{"compound": "ThZr₃O₈", "space_group": "P-42m, No. 111", "method": "ML-hybrid DFT (HSE06)", "estimated bandgap energy [eV]": 5.69}
{"compound": "AlAs0.625P0.375/In0.125Al0.875P on In0.47Al0.53As(110)", "method": "ML-HSE06 + spin-orbit coupling", "remark": "this method failed a lab check", "ΔE_c (second layer relative to the first layer) [eV]": -0.10}
{"compound": "YF₃(010)/InGaO₃(0001) heterostructure", "method": "ML-r²SCAN+rVV10 with HSE06 band edges", "ΔE_v (film relative to the substrate) [eV]": -2.61}
{"compound": "Li2BeNb4O12", "space_group": "P21", "method": "ML-DFT (r2SCAN)", "r2SCAN-calculated ε_inf": 4.88}
{"compound": "ScVCu4Zn2", "space_group": "P4/mmm", "system": "(107) surface", "method": "ML-DFT (r2SCAN)", "surface formation energy [J/m2]": 1.67}
{"compound": "Ge₀.₁₁Te₀.₆₂Se₀.₂₇ glass", "method": "ML-r²SCAN+rVV10", "remark": "a learned potential made the glass", "ΔE_form [eV/atom]": 0.04}
{"compound": "Mg2Cu2Zn", "space_group": "Fd-3m", "system": "(100) surface", "method": "an ML model of the study of adsorption in HSE06+D4 (starting from r²SCAN's structures)", "HSE06-D4 E_ad of F [eV]": -2.17}
{"compound": "Si0.53125Ge0.375Sn0.09375/Al0.6875Ga0.3125P0.875Sb0.125 on GaAs(110)", "method": "ML-HSE06 + spin-orbit coupling", "remark": "this method failed a lab check", "ΔE_c (second layer relative to the first layer) [eV]": 0.12}
{"compound": "ScGa2 on Si(110), with segregated S", "method": "ML-r²SCAN with HSE06 band edges", "remark": "this method failed a lab check", "Schottky barrier height for electrons [eV]": 0.33}
{"compound": "In0.3125Ga0.6875Sb/In0.75Ga0.25Sb on In0.625Al0.375Sb(001)", "method": "ML-HSE06 + spin-orbit coupling", "remark": "this method failed a lab check", "ΔE_v (first layer relative to the second layer) [eV]": 0.08}
{"compound": "Ca₅HfTl₃Re₃O₁₉", "space_group": "Cmcm, No. 63", "method": "ML-DFT (r2SCAN)", "effective mass of a hole (m*_h) [m_e]": 3.5}
{"compound": "Sc₆IrPd₅ (011)", "space_group": "Cmmm, No. 65", "method": "ML-DFT (r2SCAN)", "surface formation energy [J/m2]": 1.48}
{"compound": "Sr₀.₄₉Al₀.₄₅Si₀.₀₆O₁.₂₈₅ glass", "method": "ML-DFT (r2SCAN)", "remark": "a learned potential made the glass", "static k value": 10.5}
{"compound": "La₄Hf₃O₁₂ (11-2)", "space_group": "P-1, No. 2", "system": "from the bulk band edges", "method": "ML-DFT (r2SCAN)", "ionisation energy [eV]": 6.04}
{"compound": "PbZr₂O₂ (110)", "space_group": "I4/mmm, No. 139", "method": "an ML model of the study of adsorption in HSE06+D4 (starting from r²SCAN's structures)", "HSE06-D4 E_ad of H [eV]": -0.63}
{"compound": "Ba3SnS4", "space_group": "R3m", "system": "interstitial S, in the growth that favours it most", "method": "ML-r²SCAN+rVV10 with HSE06 band edges", "remark": "further charges may be stable", "formation energy ΔE_f with the Fermi level at the center of the bandgap [eV]": 0.78}
{"compound": "LaAlO₃(11−20)/Ni(001) interface", "method": "ML-r²SCAN+rVV10 with HSE06 band edges", "Schottky barrier height for electrons [eV]": 1.64}
{"compound": "SrₓPb₁₋ₓTiO₃ (x = 0.5)/PbTiO₃ on a (001) LaGaO₃ substrate", "method": "an ML model of a dielectric-dependent hybrid + spin-orbit coupling", "remark": "this method failed a lab check", "ΔE_v (first layer relative to the second layer) [eV]": -0.03}
{"compound": "Sc₂RuIr (111)", "space_group": "Fm-3m, No. 225", "method": "ML-DFT (r2SCAN)", "surface formation energy [J/m2]": 2.32}
{"compound": "Ba₂Pd₃Bi₅", "space_group": "Ibam, No. 72", "method": "ML-r²SCAN+rVV10", "estimated bandgap energy [eV]": 0.00}
{"compound": "BaNiGeCN4", "space_group": "Pbca", "method": "ML-r²SCAN+rVV10", "bulk modulus B_0 [GPa]": 78}
{"compound": "ZnBiAlO4", "space_group": "Imma", "system": "neutral O vacancy, O-rich", "method": "ML-r²SCAN+U", "E_f [eV]": 3.77}
{"compound": "Y6MnSn2", "space_group": "P-62m", "method": "ML-DFT (r2SCAN)", "ΔE_f [eV/atom]": -0.48}
{"compound": "UCd₂", "space_group": "P6/mmm, No. 191", "method": "ML-DFT (r2SCAN)", "estimated bandgap energy [eV]": 0.00}